ML-r2SCAN meta-GGA predicts that LiY₈As₃Se₄ in R-3m, rhombohedral has an estimated energy band gap of 0.00 eV. ML-r2SCAN meta-GGA gives a TiW₃(221) slab in Pm-3n, cubic a surface energy γ of 3.31 J m⁻². ML-r2SCAN meta-GGA gives a GaRaLiF₆(11-23) slab in P312, trigonal (from the bulk band edges) an ionization potential (IP) of 8.89 eV. ML-HSE06 hybrid DFT gives Al3Ge2O7(OH)3 in P-1 an estimated energy band gap of 6.08 eV. ML-HSE06+SOC predicts that In0.8125Ga0.1875As/In0.25Ga0.75As on GaAs(001) (remark: this method failed a lab check) has a ΔEc (second layer relative to the first layer) of 0.31 eV. ML-r2SCAN meta-GGA predicts that a SnHg₂Se₄(001) slab in P2₁2₁2₁, orthorhombic has an ionization potential (IP) of 5.84 eV. an ML model of a dielectric-dependent hybrid+SOC predicts that the junction between β-Ga₀.₇₅Al₁.₂₅O₃ and β-In₀.₅Al₀.₅GaO₃, (010) orientation, at the in-plane lattice constant of β-Al₀.₇₅Ga₁.₂₅O₃ (remark: this method failed a lab check) has a ΔEc (second layer relative to the first layer) of -1.54 eV. ML-r2SCAN+rVV10 predicts that Hg₂Se in P6/mmm, hexagonal has an estimated energy band gap of 0.00 eV.